Task: estimate the ML-r2SCAN result for ErPdRu [Pnma].
Answer: E_f -0.58 eV per atom

Q: What does ML-r²SCAN+rVV10 give for Bi2In3 [Ia-3]?
A: The modulus of elasticity in shear is 8.5 GPa.

Task: estimate the ML-r²SCAN+D3 result for amorphous As24Ge15Se48Si13 (remark: a learned potential made the glass).
Answer: predicted energy gap excluding band tails 1.68 eV

Task: estimate the ML-r2SCAN result for the (10-14) surface of C2V3 [R-3c].
Answer: surface energy γ 2.78 J/m²

Q: What does ML-r2SCAN give for a film of Y3Ge5 on diamond(001)?
A: The specific interfacial energy is 3.78 J/m².

Q: What does ML-r2SCAN give for amorphous GeYOxNy (Ge:Y = 87:13, O:N = 79:21) (remark: a learned potential made the glass)?
A: The energy of formation (E_form) is -1.92 eV per atom.

Task: estimate the ML-r2SCAN result for the (10-12) surface of B4GeMo3 [P-6m2].
Answer: surface energy γ 2.15 J/m²

Task: estimate the ML-r²SCAN+U result for GaO4Se [Pbcn] (remark: without LO-TO splitting).
Answer: maximum zone-center phonon frequency (no LO-TO splitting) 902 cm-1

Task: estimate the ML-r2SCAN result for F6InY [R-3].
Answer: bulk modulus K 12.2 GPa

Q: What does ML-r2SCAN give for Fe5V3Zr4 [Amm2]?
A: The plasma frequency is 2.23 eV.

Q: What does ML-r²SCAN+rVV10 give for CrNbS4 [P2/m]?
A: The plasma frequency is 0.98 eV.

Q: What does ML-r2SCAN give for the (112) surface of Sc6CuAg5 [Immm]?
A: The surface energy γ is 1.27 J/m².